Machine-learning estimates, not calculations

When yttrium incorporated on the lanthanum sublattice neighboring chlorine incorporated on the oxygen sublattice in rhombohedral AlLaO3 in R-3c is calculated with ML-HSE, the E_bind (energy released on pairing) for Fermi level at the conduction band minimum is 0.21 eV.
We ran ML-predicted HSE on As on Hf's site next to Ca on Hf's site in monoclinic HfO2 in P21/c and found that its E_bind (energy released on pairing) for neutral pair from neutral constituents is 2.88 eV.
When a nickel interstitial defect neighboring a nickel interstitial defect in GaAs is calculated with ML-predicted HSE, the E_bind (energy released on pairing) for Fermi level in the middle of the gap is 0.26 eV.
When Be on Al's site next to Fe on Al's site in wurtzite AlN in P63mc is calculated with ML-predicted HSE, the E_bind (energy released on pairing) for Fermi level in the middle of the gap is 0.11 eV.
When Ag on Si's site next to N on Si's site in diamond cubic Si in Fd-3m is calculated with ML-HSE, the E_bind (energy released on pairing) for Ag_Si× + N_Si• ⇌ (Ag_Si-N_Si)• is 1.61 eV.
We ran ML-predicted HSE on a vanadium interstitial defect neighboring phosphorus incorporated on the oxygen sublattice in α-Al2O3 and found that its E_bind (energy released on pairing) for Fermi level at the valence band maximum is -3.39 eV.
When Sn on W's site next to interstitial H in 2H-WSe2 in P63/mmc is calculated with ML-estimated HSE, the E_bind (energy released on pairing) for Sn_W′ + H_i• ⇌ (Sn_W-H_i)× is 0.61 eV.
When W on Ga's site next to interstitial O in β-Ga2O3 in C2/m is calculated with estimated HSE, the E_bind (energy released on pairing) for W_Ga• + O_i× ⇌ (W_Ga-O_i)• is 1.45 eV.
We ran surrogate HSE on iodine incorporated on the oxygen sublattice neighboring beryllium incorporated on the zirconium sublattice in ordered Hf0.5Zr0.5O2 in Pc (compositionally ordered alloy) and found that its E_bind (energy released on pairing) for Be_Zr× + I_O• ⇌ (Be_Zr-I_O)• is 3.44 eV.
When an oxygen-on-beryllium antisite neighboring indium incorporated on the beryllium sublattice in alpha-BeO is calculated with ML-estimated HSE, the E_bind (energy released on pairing) for In_Be× + O_Be′′ ⇌ (In_Be-O_Be)′′ is 3.04 eV.
When Te on N's site next to interstitial N in wurtzite GaN in P63mc is calculated with ML-predicted HSE, the E_bind (energy released on pairing) for Te_N•• + N_i•• ⇌ (Te_N-N_i)•••• is -0.8 eV.
When scandium incorporated on the silicon sublattice neighboring bismuth incorporated on the silicon sublattice in 4H-SiC is calculated with ML-predicted HSE, the E_bind (energy released on pairing) for neutral pair from neutral constituents is 2.57 eV.
When a zinc vacancy neighboring strontium incorporated on the zinc sublattice in ZnTe is calculated with ML-predicted HSE, the E_bind (energy released on pairing) for Fermi level at the valence band maximum is 0.54 eV.
We ran ML-estimated HSE on an iron interstitial defect neighboring a substitutional arsenic impurity in Ge and found that its E_bind (energy released on pairing) for As_Ge• + Fe_i× ⇌ (As_Ge-Fe_i)• is 0.04 eV.
We ran ML-estimated HSE on Be on Ce's site next to interstitial F in ceria (CeO2) in Fm-3m and found that its E_bind (energy released on pairing) for Be_Ce′′ + F_i′ ⇌ (Be_Ce-F_i)′′′ is 0.41 eV.
When nitrogen incorporated on the oxygen sublattice neighboring germanium incorporated on the indium sublattice in ZnGaInO4 in P2/m (compositionally ordered alloy) is calculated with ML-HSE, the E_bind (energy released on pairing) for Fermi level at the valence band maximum is -1.23 eV.